Surrogate-model predictions

- ferroelectric orthorhombic HfO2, nearest-neighbour configuration of a single Be interstitial and substitutional W on the Hf site: ML-HSE06 (remark: shallow levels aren't counted) distance of the 0/-1 level below the conduction band 1.49 eV